formula & method & remark & Young's modulus (Y) [GPa] \\
\hline
amorphous Al59H41 at 1.802 g/cm³ & ML-r2SCAN+rVV10 & a learned potential made the glass & 63 \\
amorphous Al60Sn23Si11Te6 oxide & ML-r2SCAN+rVV10 & a learned potential made the glass & 133 \\
amorphous AgGeSbTe (atomic ratio Ag:Ge:Sb:Te = 23:11:19:47) & ML-r2SCAN+rVV10 & a learned potential made the glass & 30 \\
amorphous Mg50Bi38Fe12 oxide & ML-r2SCAN+rVV10 & a learned potential made the glass & 74 \\
amorphous NiFeSiB (atomic ratio Ni:Fe:Si:B = 38:34:13:15) & ML-r2SCAN meta-GGA & a learned potential made the glass; the modulus is about 15% above a fully relaxed glass's & 151 \\
amorphous Hf–Lu–Si–O (20.3 at.% Hf, 10.2 at.% Lu, 4.6 at.% Si and 65 at.% O) & ML-r2SCAN+rVV10 & a learned potential made the glass & 128 \\
amorphous PbAsSeS (atomic ratio Pb:As:Se:S = 10:12:55:23) & ML-r2SCAN+rVV10 & a learned potential made the glass & 15 \\
amorphous Zn–In–Hf–Sn–O (15.6 at.% Zn, 14.8 at.% In, 6.1 at.% Hf, 4.5 at.% Sn and 59 at.% O) & ML-r2SCAN+rVV10 & a learned potential made the glass & 111 \\
amorphous La54In30Ta16 oxide & ML-r2SCAN+rVV10 & a learned potential made the glass & 88 \\
amorphous Zr–Ti–Ta–O (28.4 at.% Zr, 3 at.% Ti, 1.7 at.% Ta and 66.9 at.% O) & ML-r2SCAN+rVV10 & a learned potential made the glass & 137 \\
amorphous Al46Si42Sc12 oxide & ML-r2SCAN+rVV10 & a learned potential made the glass & 99 \\
amorphous Ta–Ti–Si–O (16.2 at.% Ta, 12.3 at.% Ti, 2.1 at.% Si and 69.4 at.% O) & ML-r2SCAN+rVV10 & a learned potential made the glass & 96 \\
amorphous Ge30Se66Te4 & ML-r2SCAN+rVV10 & a learned potential made the glass & 14 \\
amorphous SiN0.613 (2.580 g/cc) & ML-r2SCAN+rVV10 & a learned potential made the glass & 170 \\
amorphous Se43Al39Ga18 oxide & ML-r2SCAN+rVV10 & a learned potential made the glass & 66 \\
amorphous Si64Ti25Co11 oxynitride with 26% N & ML-r2SCAN+rVV10 & a learned potential made the glass & 108 \\
amorphous GeSiTe (atomic ratio Ge:Si:Te = 49:32:19) & ML-r2SCAN+rVV10 & a learned potential made the glass & 67 \\
amorphous GeAsTeSe (atomic ratio Ge:As:Te:Se = 12:8:74:6) & ML-r2SCAN+rVV10 & a learned potential made the glass & 19 \\
amorphous Si–Ti–Na–O (20.2 at.% Si, 10.5 at.% Ti, 5.4 at.% Na and 64 at.% O) & ML-r2SCAN+rVV10 & a learned potential made the glass & 63 \\
amorphous Si62Co38 oxide & ML-r2SCAN+rVV10 & a learned potential made the glass & 62 \\
amorphous Hf–Zn–Si–O (25.4 at.% Hf, 7.1 at.% Zn, 3.2 at.% Si and 64.3 at.% O) & ML-r2SCAN+rVV10 & a learned potential made the glass & 133 \\
amorphous SiN:H (55 at.% Si, 35 at.% N and 10 at.% H, 2.355 g/cc) & ML-r2SCAN+rVV10 & a learned potential made the glass & 135 \\
amorphous ThSiN (atomic ratio Th:Si:N = 17:66:17, 2.655 g/cc) & ML-r2SCAN+rVV10 & a learned potential made the glass & 132 \\
amorphous GeAsTe (atomic ratio Ge:As:Te = 30:19:51) & ML-r2SCAN+rVV10 & a learned potential made the glass & 24 \\